formula; space group; functional; mean lattice thermal conductivity with one isotope of each element at 300 K by the Boltzmann equation in r2SCAN [W/(m K)]
ordered Cd0.25Zn0.75S; Pmn2_1; ML-DFT (r2SCAN); 13.2